Estimates from a network trained on simulations for possibly hypothetical materials (not calculations)

With ML-r²SCAN, we obtain for Li$_2$SiSnHgSe$_4$S$_2$ (P4/nmm, tetragonal) an average sound velocity of 1.9 km/s.

Calculations on Ge6H7N2NaO6 (P-1) with ML-r2SCAN+rVV10 yield an average sound velocity of 2.2 km/s.